Estimates for ideal, clean interfaces

I4/mmm Y2BiO2(001) on P-43m Cu3NbS4(100) by ML-r2SCAN+rVV10 (remark: this method failed a lab check: work of separation) => work of separation 1.98 J/m²